Estimated by a model fitted to DFT

ML-r²SCAN+rVV10 run on Nb5Si3 (101) grown on IrF3 (01-12) (remark: this method failed a lab check: work of separation) finished: work of interfacial separation = 3.4 J/m2